CoAl(110) on W5Si3(101) (W5Si3 structure) by ML-r²SCAN+rVV10 (remark: this method failed a lab check) => ideal work of separation (W$_{sep}$) 4.0 J m⁻²
litharge-type SnO (001) with a Pt (111) overlayer by ML-r²SCAN+rVV10 (remark: this method failed a lab check) => ideal work of separation (W$_{sep}$) 2.3 J m⁻²
Al-terminated 211 MAX-type Ta$_2$AlC (0001) with a TiAl (101) overlayer by ML-r²SCAN+rVV10 (remark: this method failed a lab check) => ideal work of separation (W$_{sep}$) 3.4 J m⁻²
β-YF3-type YF$_3$ (010) with a K (110) overlayer by ML-r²SCAN+rVV10 (remark: this method failed a lab check) => ideal work of separation (W$_{sep}$) 0.2 J m⁻²
CrB-type NbB (111) with a Ti (0001) overlayer by ML-r²SCAN+rVV10 (remark: this method failed a lab check) => ideal work of separation (W$_{sep}$) 4.9 J m⁻²
rock salt-type ZrC (110) with a Mg (0001) overlayer by ML-r²SCAN+rVV10 (remark: this method failed a lab check) => ideal work of separation (W$_{sep}$) 2.9 J m⁻²
γ-LiAlO2-type LiAlO$_2$ (100) with a Re (0001) overlayer by ML-r²SCAN+rVV10 (remark: this method failed a lab check) => ideal work of separation (W$_{sep}$) 0.7 J m⁻²
Ga-terminated 211 MAX-type Ti$_2$GaC (0001) with a Tl (0001) overlayer by ML-r²SCAN+rVV10 (remark: this method failed a lab check) => ideal work of separation (W$_{sep}$) 1.3 J m⁻²
K-terminated cubic perovskite-type KMgF$_3$ (001) with a Zn (0001) overlayer by ML-r²SCAN+rVV10 (remark: this method failed a lab check) => ideal work of separation (W$_{sep}$) 0.3 J m⁻²
Al3Sc(111) on Mo-ended Mo3Si(001) (A15 structure) by ML-r²SCAN+rVV10 (remark: this method failed a lab check) => ideal work of separation (W$_{sep}$) 3.2 J m⁻²
K-terminated cubic perovskite-type KMgF$_3$ (001) with a Ba (110) overlayer by ML-r²SCAN+rVV10 (remark: this method failed a lab check) => ideal work of separation (W$_{sep}$) 0.3 J m⁻²
δ-MoN-type MoN (10−11) with a Cr (110) overlayer by ML-r²SCAN+rVV10 (remark: this method failed a lab check) => ideal work of separation (W$_{sep}$) 4.1 J m⁻²
K(110) on ZrO2(001) (tetragonal zirconia structure) by ML-r²SCAN+rVV10 (remark: this method failed a lab check) => ideal work of separation (W$_{sep}$) 0.6 J m⁻²
orthorhombic perovskite-type YAlO$_3$ (010) with an Ir (001) overlayer by ML-r²SCAN+rVV10 (remark: this method failed a lab check) => ideal work of separation (W$_{sep}$) 2.3 J m⁻²
scheelite-type SrMoO$_4$ (001) with a Sb (0001) overlayer by ML-r²SCAN+rVV10 (remark: this method failed a lab check) => ideal work of separation (W$_{sep}$) 0.3 J m⁻²
orthorhombic perovskite-type LaGaO$_3$ (010) with a Pb (001) overlayer by ML-r²SCAN+rVV10 (remark: this method failed a lab check) => ideal work of separation (W$_{sep}$) 1.3 J m⁻²
olivine-type BeAl$_2$O$_4$ (100) with a NiAl (110) overlayer by ML-r²SCAN+rVV10 (remark: this method failed a lab check) => ideal work of separation (W$_{sep}$) 1.6 J m⁻²
rock salt-type HfN (001) with a Zn (0001) overlayer by ML-r²SCAN+rVV10 (remark: this method failed a lab check) => ideal work of separation (W$_{sep}$) 1.8 J m⁻²
X2 oxyorthosilicate-type Y$_2$SiO$_5$ (001) with a CuZn (110) overlayer by ML-r²SCAN+rVV10 (remark: this method failed a lab check) => ideal work of separation (W$_{sep}$) 0.9 J m⁻²
antifluorite-type Li$_2$O (111) with a Cu (001) overlayer by ML-r²SCAN+rVV10 (remark: this method failed a lab check) => ideal work of separation (W$_{sep}$) 0.7 J m⁻²
Ag(111) on TaB(111) (CrB structure) by ML-r²SCAN+rVV10 (remark: this method failed a lab check) => ideal work of separation (W$_{sep}$) 2.6 J m⁻²
B-type pentoxide-type Ta$_2$O$_5$ (110) with a Co (0001) overlayer by ML-r²SCAN+rVV10 (remark: this method failed a lab check) => ideal work of separation (W$_{sep}$) 1.3 J m⁻²
Ta-terminated ε-Fe2N-type Ta$_2$N (0001) with a Pt (111) overlayer by ML-r²SCAN+rVV10 (remark: this method failed a lab check) => ideal work of separation (W$_{sep}$) 6.2 J m⁻²
SiC (110) (zinc blende type) with a Cr (110) overlayer by ML-r²SCAN+rVV10 (remark: this method failed a lab check) => ideal work of separation (W$_{sep}$) 3.9 J m⁻²
Ti(0001) on Ti-ended PbTiO3(100) (tetragonal perovskite structure) by ML-r²SCAN+rVV10 (remark: this method failed a lab check) => ideal work of separation (W$_{sep}$) 3.2 J m⁻²
S-terminated 211 MAX-type Ti$_2$SC (0001) with an Ag (001) overlayer by ML-r²SCAN+rVV10 (remark: this method failed a lab check) => ideal work of separation (W$_{sep}$) 1.6 J m⁻²
rock salt-type HfC (001) with a CuAu (101) overlayer by ML-r²SCAN+rVV10 (remark: this method failed a lab check) => ideal work of separation (W$_{sep}$) 2.2 J m⁻²
rock salt-type TiN (001) with a Ti (0001) overlayer by ML-r²SCAN+rVV10 (remark: this method failed a lab check) => ideal work of separation (W$_{sep}$) 3.4 J m⁻²
rhombohedral trifluoride-type AlF$_3$ (01−12) with a Pt$_3$Sn (111) overlayer by ML-r²SCAN+rVV10 (remark: this method failed a lab check) => ideal work of separation (W$_{sep}$) 0.3 J m⁻²
Zr-terminated orthorhombic perovskite-type CaZrO$_3$ (010) with an Ag (001) overlayer by ML-r²SCAN+rVV10 (remark: this method failed a lab check) => ideal work of separation (W$_{sep}$) 0.9 J m⁻²
zircon-type YVO$_4$ (100) with a Zn (0001) overlayer by ML-r²SCAN+rVV10 (remark: this method failed a lab check) => ideal work of separation (W$_{sep}$) 0.5 J m⁻²
trigonal boria-type B$_2$O$_3$ (01−11) with an Ag (001) overlayer by ML-r²SCAN+rVV10 (remark: this method failed a lab check) => ideal work of separation (W$_{sep}$) 0.3 J m⁻²